Read every value below as a machine-learned estimate of what the stated method would give, not as a calculation or measurement. Some random noise has been added.

The surrogate r²SCAN prediction for the relaxed work of separation (cost per unit area of detaching the film, with the impurity on the more favourable face) of the Sb(0001)/MnP-structured NiSi(011) interface with a sheet density of 8.1e14 B atoms per cm² (remark: not checked against measurements) is 0.58 J m⁻².
The table lists the surrogate r²SCAN relaxed work of adhesion for the Na(110)/rhombohedral perovskite-structured LaAlO3(11-20) interface after the addition of 1 ML of P (remark: not checked against measurements) as 0.5 J m⁻².
Turning to the interface between Mo(110) and ZrO2(001) (tetragonal zirconia type) containing Mg at a coverage of 0.77 ML (remark: not checked against measurements), the surrogate r²SCAN impurity-modified work of separation amounts to 1.3 J m⁻².
The relaxed work of separation obtained with surrogate r²SCAN for the W(110)/MnP-structured PtSi(111) interface with a sheet density of 6.8e14 F atoms per cm² (remark: not checked against measurements) is 0.8 J m⁻².
Question: For CuPd(110) on rutile-structured RuO2(100) with 9.3e14 atoms/cm² of H trapped beneath the film (remark: not checked against measurements), what is the relaxed film-substrate work of separation in surrogate r²SCAN? Answer: 1.0 J m⁻².
With surrogate r2SCAN+rVV10, the interfacial work of separation for the Au(001)/CrB-structured VB(111) junction incorporating 3.8 Si atoms per square nanometre (remark: this method has passed no lab check, and failed one on pairs that react) is 2.5 J m⁻².
Entry for the Cd(0001)/scheelite-structured BaWO4(001) interface after the addition of 3/4 ML of Al (remark: not checked against measurements): surrogate r²SCAN relaxed work of separation = 0.61 J m⁻².
Density functional theory with surrogate r2SCAN+rVV10 puts the interfacial work of separation (both surfaces relaxed, impurity retained by the one that binds it more strongly) for Al(111) deposited over N impurities at 1.3e15 cm⁻² on Zr-terminated aluminium diboride-structured ZrB2(0001) (remark: this method has passed no lab check, and failed one on pairs that react) at 3.5 J m⁻².
In surrogate r2SCAN+rVV10, the work of separation after relaxation associated with Mg(0001) in contact with rhombohedral oxyfluoride-structured YOF(0001) across an interface containing Mg at an areal density of 5.8 nm^-2 (remark: this method failed a lab check: a work of adhesion's change between two substrates) is about 0.70 J m⁻².
Note on an overlayer of Au(111) on Ta-terminated ε-Fe2N-structured Ta2N(0001) with 13.5 atoms of Zr per square nanometre at the buried interface (remark: this method has passed no lab check, and failed one on pairs that react): relaxed work of separation (cost per unit area of detaching the film, with the impurity on the more favourable face) with surrogate r2SCAN+rVV10 is 3.6 J m⁻².
Surrogate r2SCAN+rVV10 relaxed separation work for the Pd(001)/tugarinovite-structured MoO2(-101) interface with 5.5 atoms/nm² of Al (remark: this method has passed no lab check, and failed one on pairs that react): 2.05 J m⁻².
The predicted relaxed separation work (lower of the values for leaving the impurity on the film or on the substrate) for TiN(001) deposited over C at 11.0 atoms per nm² on ζ-Fe2N-structured V2C(110) (remark: not checked against measurements), using surrogate r²SCAN, is 0.9 J m⁻².
For the CuPd(110)-on-anti-anatase-structured Mo2N(001) interface carrying an amount of B equivalent to 0.50 ML (remark: this method has passed no lab check, and failed one on pairs that react), surrogate r2SCAN+rVV10 gives the relaxed film-substrate work of separation as 3.1 J m⁻².
